Surrogate-model predictions

HfZrO4 (space group Pc), P_Hf substitutional defect with the F_O substitutional defect as its nearest neighbour, an ordered alloy by ML-HSE06 (remark: shallow levels aren't counted) → 0/-2 charge-state transition energy above the VBM 4.79 eV
α-Al2O3 (space group R-3c), Be_Al-La_Al complex by ML-estimated HSE06 (remark: shallow levels aren't counted) → 0/-1 level relative to the VBM 1.74 eV
bixbyite Sc2O3, Fe-on-Sc substitution as a nearest neighbour of F on the O sublattice by ML-predicted HSE06 (remark: shallow levels aren't counted) → energy of the +2/+1 transition above the valence band top 0.71 eV
α-SnO, interstitial Mn paired with a single K atom replacing Sn at nearest-neighbour distance by surrogate HSE06 (remark: shallow levels aren't counted) → thermodynamic +2/+1 level above the valence band 0.45 eV
cubic diamond (C), complex of B at a C site and substitutional La on the C sublattice by ML-predicted HSE06 (remark: shallow levels aren't counted) → ε(-1/-2) − E_V 5.05 eV
crystalline InGaZnO4, with Ga and Zn ordered in rows, Be_Ga-Y_Ga pair by ML-HSE06 (remark: shallow levels aren't counted) → transition level for 0/-1 relative to the VBM 0.9 eV
silicon, Mn interstitial next to an extra Fe atom between lattice sites by surrogate HSE06 (remark: shallow levels aren't counted) → ε(+1/0) above the valence band maximum 1.02 eV
h-BN (space group P63/mmc), C on the N site next to Zr substituting for B by ML-estimated HSE06 (remark: shallow levels aren't counted) → transition level for 0/-1 relative to the VBM 5.08 eV
zinc-blende SiGe (space group F-43m), substitutional K on the Ge sublattice paired with an O_i interstitial, an ordered alloy by estimated HSE06 (remark: shallow levels aren't counted) → location of ε(+1/0) above the valence band edge 0.41 eV
wurtzite GaN, interstitial Cl adjacent to Cl at an interstitial site by ML-HSE06 (remark: shallow levels aren't counted) → location of ε(+2/+1) above the valence band edge 1.83 eV
wurtzite ZnO (space group P63mc), P on O's site next to interstitial vanadium (V, which isn't a vacancy) by estimated HSE06 (remark: shallow levels aren't counted) → charge-state transition level (+3/+2) referenced to the VBM 0.28 eV
bixbyite Y2O3, interstitial Li next to interstitial Na by surrogate HSE06 (remark: shallow levels aren't counted) → +2/0 level, VBM-referenced 5.05 eV
monoclinic HfO2 (space group P21/c), Be on Hf's site next to In on Hf's site by surrogate HSE06 (remark: shallow levels aren't counted) → -1/-3 thermodynamic level (from VBM) 1.88 eV
rutile SnO2, single F interstitial adjacent to a single Se atom replacing O by ML-estimated HSE06 (remark: shallow levels aren't counted) → +4/+3 level, VBM-referenced 0.06 eV
zinc-blende GaAs, Na on the Ga site beside substitutional Ge on the Ga sublattice by ML-predicted HSE06 (remark: shallow levels aren't counted) → transition level above valence band (0/-1) 0.08 eV
4H-SiC (space group P63mc, no. 186), complex formed by vanadium replacing Si and vanadium replacing Si by ML-estimated DFT-HSE06 (remark: shallow levels aren't counted) → transition level above valence band (+2/+1) 0.45 eV
wurtzite BeO (space group P63mc), single Cu interstitial and the B-on-Be substitution side by side by estimated HSE06 (remark: shallow levels aren't counted) → energy of the 0/-2 transition above the valence band top 7.51 eV
fluorite CeO2, Ti on the Ce sublattice paired with Te substituting for O at nearest-neighbour distance by estimated HSE06 (remark: shallow levels aren't counted) → location of ε(+4/+2) above the valence band edge 1.15 eV
cubic BAs (space group F-43m), As_B-La_B complex by ML-HSE06 (remark: shallow levels aren't counted) → (+2/+1) level measured from the valence band maximum 0.87 eV
2H-MoS2 (space group P63/mmc), gallium in place of one molybdenum atom paired with interstitial nickel by estimated HSE06 (remark: shallow levels aren't counted) → 0/-1 thermodynamic level (from VBM) 0.11 eV
β-Ga2O3, Ba on Ga's site next to Li on Ga's site by estimated HSE06 (remark: shallow levels aren't counted) → energy of the +1/0 transition above the valence band top 1.05 eV
orthorhombic Si2N2O, Ga replacing a Si atom next to substitutional Nb on the Si sublattice by estimated HSE06 (remark: shallow levels aren't counted) → +1/0 level, VBM-referenced 0.24 eV
monoclinic ZrO2, single Ba atom replacing Zr paired with an interstitial H atom at nearest-neighbour distance by ML-predicted HSE06 (remark: shallow levels aren't counted) → transition level above valence band (+2/+1) 0.52 eV
rutile TiO2, complex of Al replacing a Ti atom and a Co interstitial by ML-HSE06 (remark: shallow levels aren't counted) → ε(+1/0) above the valence band maximum 2.41 eV
bulk 2H-WSe2, 1NN complex of Sn at a site normally held by W with substitutional Sn on the W site by estimated HSE06 (remark: shallow levels aren't counted) → transition level above valence band (0/-1) 0.22 eV
alpha-quartz SiO2 (space group P3221), complex of substitutional F on the O site and substitutional Re on the Si site at nearest-neighbour separation by ML-HSE06 (remark: shallow levels aren't counted) → ε(+3/+2) above the valence band maximum 0.96 eV
hexagonal La2O3 (space group P-3m1), As on La's site next to Ti on La's site by ML-estimated HSE06 (remark: shallow levels aren't counted) → position of the -4/-5 level above the VBM 4.72 eV
β-Si3N4, Nb on Si's site next to Zn on Si's site by ML-predicted HSE06 (remark: shallow levels aren't counted) → location of ε(0/-1) above the valence band edge 0.86 eV
rhombohedral perovskite LaAlO3, nearest-neighbor pair of a Li_i interstitial and Hf in place of one Al atom by ML-HSE06 (remark: shallow levels aren't counted) → ε(+2/0) referenced to the valence band edge 5.33 eV
2H-WS2, B_W-Cl_i pair by ML-predicted HSE06 (remark: shallow levels aren't counted) → transition level above valence band (0/-1) 0.14 eV
quartz-type GeO2, C_O-Sn_Ge complex by ML-estimated HSE06 (remark: shallow levels aren't counted) → transition level above valence band (+1/0) 2.69 eV
ZnTe (space group F-43m), nearest-neighbor pair of a Cr interstitial and W on the Zn site by estimated HSE06 (remark: shallow levels aren't counted) → transition level for 0/-1 relative to the VBM 1.95 eV